Estimated by a model fitted to DFT

## cubic TmIn<sub>3</sub>(111)/tetragonal In(001)
ML-r2SCAN+rVV10 results
work of separation: 1.27 J/m²

## hexagonal NbN(10-12)/hexagonal RhTe(10-10)
ML-r2SCAN+rVV10 results
work of separation: 3.1 J/m²